Estimates, from a fitted model

For each compound: ML-estimated bulk modulus [GPa]; ML-estimated atomic volume [Å³]; ML-estimated modulus of rigidity [GPa]; ML-estimated T_m [K]; ML-estimated enthalpy of formation from the elements [eV/atom]
Fe(BrO3)3, 33.0 14.8 17.7 580 -0.25
Ni3O23Pr6Si3Ta2, 144 12.7 66 2000 -3.13
BaCr2Ge2O8, 87 13.4 47.1 1900 -2.39
EuIrIn3, 73 23 33.5 1300 -0.54
RbGaSe2, 23.8 30 11.4 1100 -1.12
GdCu0.6Zn1.4 [Pnma], 66 19.8 31.4 1100 -0.36
CuPt2S3, 116 17.5 37.3 1300 -0.38
K3TaAs2O9, 36.3 15.9 23.6 1300 -2.20
Nd2Sb4O13, 134 13.7 61 1900 -2.30
LaCd5AsSe4S5, 43.0 25 17.5 1200 -0.85
Zr0.9Ta0.1W2O8, 86 17.4 31.1 1700 -2.59
GdAlS3, 78 20 36.0 1500 -1.85
Ba2MnSiO6, 93 14.2 46.5 1800 -2.95
Ir0.56Co0.44 [P63/mmc], 282 12.9 146 1900 0.00
BaCuSb, 49.1 29 31.4 1300 -0.75
Yb3HgI2Br9, 15.8 34 7.5 790 -1.64
C0.99Ga0.01, 370 6.2 413 2200 0.02
Sr0.06Ca0.94Si2NiO6, 123 10.9 74 1800 -2.90
Cd0.33Zn0.67O, 128 13.1 34.5 1800 -1.61
Zr3Ni2N, 167 15.2 70 1800 -0.93
CrIrCoNi, 219 12.1 121 1700 -0.08
Pt4Sb4.41Si7.59, 128 19.6 55 1200 -0.36
YbMg3, 35.3 26 22.1 950 -0.10
NiPd3, 186 13.9 59 1600 -0.04